formula & symmetry & method & result \\
\hline
Be$_2$Bi$_3$O$_{26}$S$_6$Tl$_3$ & P-1 & ML-r2SCAN shifted to the HSE06 gap & reciprocal dispersive power 38.2 \\
Ba$_{14}$Br$_{14}$F$_{11}$H$_7$Zr & P4/nmm & ML-hybrid DFT (HSE06) & estimated direct band gap with SOC 4.38 eV \\